Estimates for ideal, clean interfaces

At the ML-estimated r2SCAN+rVV10 level, orthorhombic Sr2Nb2O7(010)/cubic CaO(100) shows a W_sep of 0.71 J/m².
According to ML-estimated r2SCAN+rVV10, rhombohedral BaGeF6(01-12)/tetragonal LaCuOSe(100) has a W_sep of 0.54 J/m².
According to ML-estimated r2SCAN+rVV10, P4/mbm Nb3B2(100) on Pnma Ca3SiO(001) (remark: this method failed a lab check: work of separation) has a W_sep of 1.52 J/m².
At the ML-estimated r2SCAN+rVV10 level, monoclinic TaTe2(20-1)/cubic HfRu(100) shows a W_sep of 2.31 J/m².
At the ML-estimated r2SCAN+rVV10 level, hexagonal BaNiO3(10-10)/monoclinic In2Ge2O7(110) shows a W_sep of 0.55 J/m².
According to ML-estimated r2SCAN+rVV10, bcc Li(100)/tetragonal Ta2Se(001) has a W_sep of 1.04 J/m².
According to ML-estimated r2SCAN+rVV10, tetragonal Mo3B2(100)/cubic Li2Se(110) (remark: this method failed a lab check: work of separation) has a W_sep of 1.65 J/m².
At the ML-estimated r2SCAN+rVV10 level, the interface between Sc(0001) and SiO2(101) (α-cristobalite type) (remark: this method failed a lab check: a work of adhesion's change between two substrates) shows a W_sep of 1.57 J/m².
At the ML-estimated r2SCAN+rVV10 level, layered LiNbO2(0001)/cubic YN(100) shows a W_sep of 0.88 J/m².
At the ML-estimated r2SCAN+rVV10 level, rhombohedral Sb(0001)/cubic InAs(111)A (remark: this method failed a lab check: work of separation) shows a W_sep of 0.45 J/m².
At the ML-estimated r2SCAN+rVV10 level, trirutile MgTa2O6(100)/monoclinic ZnWO4(010) shows a W_sep of 0.89 J/m².
At the ML-estimated r2SCAN+rVV10 level, trigonal BaMg2Sb2(0001)/hexagonal CdSe(10-10) shows a W_sep of 0.67 J/m².
According to ML-estimated r2SCAN+rVV10, tetragonal Fe2B(001)/scheelite CaWO4(001) (remark: this method failed a lab check: work of separation) has a W_sep of 1.44 J/m².
According to ML-estimated r2SCAN+rVV10, cubic InP(111)B/hexagonal CaIn2P2(0001) has a W_sep of 1.89 J/m².
At the ML-estimated r2SCAN+rVV10 level, cubic MgAu(100)/D8m V5Si3(100) shows a W_sep of 3.72 J/m².
At the ML-estimated r2SCAN+rVV10 level, hexagonal Sc5Si3(0001)/zinc-blende BeTe(111)A (remark: this method failed a lab check: work of separation) shows a W_sep of 2.28 J/m².
According to ML-estimated r2SCAN+rVV10, the interface between CuAu(101) and Ti-ended Mn5Si3-type Ti5Si3(10−11) (remark: this method has passed no lab check, and failed one on pairs that react) has a W_sep of 3.29 J/m².
According to ML-estimated r2SCAN+rVV10, L10 NbIr(100)/tetragonal ZrSiSe(001) has a W_sep of 2.13 J/m².
At the ML-estimated r2SCAN+rVV10 level, cubic Laves phase PrPt2(111)/cubic TaIr3(111) shows a W_sep of 4.11 J/m².
According to ML-estimated r2SCAN+rVV10, anti-ThCr2Si2-type Gd2BiO2(101)/tetragonal Cu2ZnGeS4(001) (remark: this method failed a lab check: work of separation) has a W_sep of 0.97 J/m².
At the ML-estimated r2SCAN+rVV10 level, cubic HfW2(100)/orthorhombic Ir3Si4(100) shows a W_sep of 4.58 J/m².
At the ML-estimated r2SCAN+rVV10 level, α-Ti3AlC2(0001)/cubic NbN(100) shows a W_sep of 3.58 J/m².
According to ML-estimated r2SCAN+rVV10, hexagonal Zr(10-10)/rutile RuO2(101) has a W_sep of 6.45 J/m².
According to ML-estimated r2SCAN+rVV10, Cmcm NiB(110) on F-43m CuBr(110) (remark: this method failed a lab check: work of separation) has a W_sep of 1.47 J/m².